Note: every value here is a machine-learned estimate of the named method's result; none was calculated or measured. Some random noise has been added.

Density functional theory with ML-DFT-HSE06 puts the binding energy (positive if they attract) (between neutral defects) for F on N's site next to Sc on B's site in BN (F-43m) at about 1.7 eV.
Within the ML-r2SCAN+rVV10 approximation, the relaxed separation work for the copper(111)/magnesium fluoride (110) junction incorporating chlorine at a coverage of 2/3 ML (remark: this method failed a lab check: a work of adhesion's change between two substrates) takes the value 0.5 J/m2.
Here the trapping energy (energy released when the neutral cluster binds one more neutral interstitial) for one gold atom in an interstitial position added to the Sb3V cluster in diamond-cubic germanium is given by ML-DFT-HSE06 as about 3.0 eV.
Our ML-DFT-HSE06 estimate of the binding energy (neutral pair from neutral constituents, positive if bound) for the complex formed by Nb at an interstitial site and Sc at an interstitial site in wurtzite AlN (P6_3mc, no. 186) is 1.5 eV.
Entry for Ge on a lattice site complexed with Ru on a lattice site in diamond cubic Si (Fd3̄m): ML-DFT-HSE06 binding energy E_b (positive means attraction) for neutral defects = 0.0 eV.
Within ML-DFT-r2SCAN, the dopant segregation energy (best interface site relative to the semiconductor interior, negative if the interface is preferred) for boron at a site normally held by Si at the buried interface of Ti<sub>2</sub>In<sub>5</sub>-covered silicon(100) (remark: an idealized interface) comes to -1.17 eV.
